Estimates for ideal, clean interfaces

Within surrogate r²SCAN+rVV10, a Ni3S2(10-11) (R32)/Pt(111) (Fm-3m) junction is found to have a work of separation (WoS) of 2.4 J m⁻².
Within surrogate r²SCAN+rVV10, a TiSi2(010) (Fddd)/ZnTe(110) (F-43m) junction (remark: this method failed a lab check: work of separation) is found to have a work of separation (WoS) of 1 J m⁻².
Within surrogate r²SCAN+rVV10, Ba(110) on top of SiO2(001) (α-cristobalite type) (remark: this method failed a lab check: a work of adhesion's change between two substrates) is found to have an interfacial cleavage energy of 2.7 J m⁻².
Within surrogate r²SCAN+rVV10, an Ag(111) (Fm-3m)/TeO2(110) (P4_12_12) junction (remark: this method failed a lab check: work of separation) is found to have a work of separation (WoS) of 0.6 J m⁻².
a Th(111) (Fm-3m)/V2MoO8(010) (Cmm2) junction was studied in surrogate r²SCAN+rVV10 (remark: this method failed a lab check: work of separation), where its work of separation (WoS) equals 4.2 J m⁻².
an Ag2F(01-11) (P-3m1)/CuAu(001) (P4/mmm) junction was studied in surrogate r²SCAN+rVV10, where its work of separation (WoS) equals 2.3 J m⁻².
Within surrogate r²SCAN+rVV10, Ce(111) on top of TiO2(110) (rutile type) (remark: this method failed a lab check: a work of adhesion's change between two substrates) is found to have an interfacial cleavage energy of 2.8 J m⁻².
Cmcm CsCuO(100) on Fd-3m Y2Ti2O7(100) was studied in surrogate r²SCAN+rVV10, where its work of separation (WoS) equals 1 J m⁻².
Within surrogate r²SCAN+rVV10, Fm-3m PbTe(110) on F-43m NdPdBi(110) is found to have a work of separation (WoS) of 1.4 J m⁻².
P42/mnm SnO2(100) on Pnnm OsSb2(110) was studied in surrogate r²SCAN+rVV10, where its work of separation (WoS) equals 0.6 J m⁻².
I41/amd Zr9S2(001) on Pm-3m Ca3PN(100) was studied in surrogate r²SCAN+rVV10 (remark: this method failed a lab check: work of separation), where its work of separation (WoS) equals 2.2 J m⁻².
Within surrogate r²SCAN+rVV10, a Nb3Pt(110) (Pm-3n)/TiSi2(021) (Cmcm) junction is found to have a work of separation (WoS) of 4.3 J m⁻².